Output of a DFT surrogate for possibly hypothetical materials (not simulated directly)

Within ML-r2SCAN+rVV10 with HSE06 band edges, monolayer MoSSe (Se side down) on graphite (remark: this method failed a lab check) is found to have an electron barrier of 0.88 eV.

1T-TaS2/monolayer Bi2Te3 was studied in ML-r2SCAN+rVV10 with HSE06 band edges (remark: this method failed a lab check), where its electron barrier equals 0.06 eV.

monolayer SnS on TaSe2 was studied in ML-r2SCAN+rVV10 with HSE06 band edges (remark: this method failed a lab check), where its electron barrier equals 1.90 eV.

Within ML-r2SCAN+rVV10 with HSE06 band edges, monolayer PbI2 on ZrN(100) (remark: this method failed a lab check) is found to have an electron barrier of 0.45 eV.

Within ML-r2SCAN+rVV10 with HSE06 band edges, Hf(0001)/monolayer BiOCl (remark: this method failed a lab check) is found to have an electron barrier of 0.33 eV.

Within ML-r2SCAN+rVV10 with HSE06 band edges, IrTe2/monolayer MoSe2 (remark: this method failed a lab check) is found to have an electron barrier of 0.98 eV.

Within ML-r2SCAN+rVV10 with HSE06 band edges, VTe2/monolayer Bi2Se3 (remark: this method failed a lab check) is found to have an electron barrier of -0.43 eV.

Within ML-r2SCAN+rVV10 with HSE06 band edges, Cu(100)/monolayer arsenene (remark: this method failed a lab check) is found to have an electron barrier of 0.70 eV.

Within ML-r2SCAN+rVV10 with HSE06 band edges, Nb(100)/monolayer Bi2Te3 (remark: this method failed a lab check) is found to have an electron barrier of -0.55 eV.

TiN(110)/monolayer PdSe2 was studied in ML-r2SCAN+rVV10 with HSE06 band edges (remark: this method failed a lab check), where its electron barrier equals 0.98 eV.

Within ML-r2SCAN+rVV10 with HSE06 band edges, monolayer MoS2 on Co(10-10) (remark: this method failed a lab check) is found to have an electron barrier of 0.68 eV.

TaS2/monolayer α-In2Se3 (tetrahedral In down) was studied in ML-r2SCAN+rVV10 with HSE06 band edges (remark: this method failed a lab check), where its electron barrier equals 1.38 eV.

Within ML-r2SCAN+rVV10 with HSE06 band edges, monolayer WSi2N4 on Pb(100) (remark: this method failed a lab check) is found to have an electron barrier of 0.78 eV.

Within ML-r2SCAN+rVV10 with HSE06 band edges, VTe2/monolayer WS2 (remark: this method failed a lab check) is found to have an electron barrier of 1.06 eV.

graphite/monolayer PdSe2 was studied in ML-r2SCAN+rVV10 with HSE06 band edges (remark: this method failed a lab check), where its electron barrier equals 0.99 eV.

Td-MoTe2/monolayer PtTe2 was studied in ML-r2SCAN+rVV10 with HSE06 band edges (remark: this method failed a lab check), where its electron barrier equals 0.85 eV.